Estimates, from a fitted model

# ML-estimated bulk modulus K [GPa]; ML-estimated microhardness [GPa]; ML-estimated average atomic volume [Å³]; ML-estimated highest phonon frequency [meV]
barium copper germanide (Ba8Cu1.5Ge44.5) = 54, 3.34, 23.6, 32.6
ErBe13 = 120, 11.1, 9.48, 108
TiClAuC = 72, 3.42, 16.13, 120
Sr5Ir3O12 (P-62m) = 142, 7.6, 13.66, 82.7
CoAu = 169, 2.10, 14.13, 26.4
magnesium iron oxide (Mg0.5Fe0.5O) (Fm-3m) = 154, 6.3, 9.87, 61.3
Cs4Fe2Ge4S13 = 23.0, 1.77, 27.9, 57.1
rubidium cadmium iodide (Rb3CdI5) = 10.7, 0.385, 44.8, 16.9
Cs0.96Rb0.04CSN (Pnma) = 12.6, 0.83, 26.3, 259
intermetallic Ir0.14Rh0.86 (Fm-3m) = 279, 1.13, 13.80, 29.6
silver cobalt nickel telluride (Ag0.2Co0.02Ni0.08Te0.7) = 44.6, 1.83, 26.3, 23.5
InMoSeP = 56, 3.65, 21.2, 51.5
lanthanum samarium phosphide (La0.4Sm0.6P5) = 54, 5.1, 20.8, 61.8
europium oxide (Eu5O3) (I4/mcm) = 53, 2.90, 23.0, 27.6
germanium carbide = 198, 24.4, 11.92, 95.7
PtP = 186, 8.5, 15.71, 55.4